Estimates, from a fitted model

# ML-estimated melting point T_m [K]; ML-estimated highest phonon frequency [cm-1]; ML-estimated atomic volume [Å^3]; ML-estimated enthalpy of formation from the elements [eV/atom]; ML-estimated Debye temperature Θ_D [kelvins]
LuPt$_2$: 2445 220 17.77 -1.01 247
RhTe$_5$: 979 210 28.0 -0.22 189
H$_6$Y$_6$ (Pbca): 1407 990 16.85 -0.61 372
Sm3Tl5Te7: 1259 140 34.5 -0.98 141
In$_9$La$_{26}$Rh$_8$: 1105 160 30.2 -0.62 166
Al$_2$Br$_8$Cu: 472 460 31.3 -1.12 125
I$_3$Tl: 487 150 41.3 -0.34 92.1
I$_6$Rb$_3$Sm: 895 140 48.7 -1.69 102